Estimated by a model fitted to DFT

ML-predicted HSE06 run on wurtzite AlN, nearest-neighbor pair of a V_N vacancy and an In_Al substitution (remark: shallow levels aren't counted) finished: CBM-referenced depth of ε(0/-1) = 1.18 eV